Estimates, from a fitted model

Columns: ML-estimated bulk modulus [GPa]; ML-estimated atomic volume Ω [Å³]
ZrW₃O₈: 231 11.2
Ne₀.₃Mn₀.₇: 74 13.1
SrNi(CO₃)₂: 91 11.1
EuMoO4: 89 13.9
MoNb₂: 207 17.1
Sr2Cd(OH)6: 42.5 10.5
CaMg(PtO₃)₂: 174 11.0
RbGe₃ (I4/mcm, No. 140): 24.3 28
Cs₃Nd₂Br₉: 14.7 37
KGeAsS₅: 18.5 25
In₀.₅₈₃₈Ga₀.₃₈₉₂Te: 27.6 30
Sm₂FeSiO₆: 172 11.5
Cs₀.₈₃O₀.₁₅Fe₁.₅₇Se₂: 20.4 27
Mg2.99La0.01Sb2: 38.3 26
C3Sr2: 59 19.2
ScCuTe₂: 47.1 25
PN₁.₀₁₇B₀.₀₁₄₅Cr₀.₀₀₀₄: 52 14.1
Mo₃Sn₇: 108 21
Ir₀.₅₇Os₀.₄₃: 374 14.0
Al₀.₁₄Fe₀.₈₆O₂H: 138 8.7
RbS₂: 14.1 30
Sr₄Sb₂Se (I4/mmm, No. 139): 37.2 34
PrIn₂Ni₂C: 118 16.8
Ti₀.₁₈Cr₀.₈₂: 193 12.9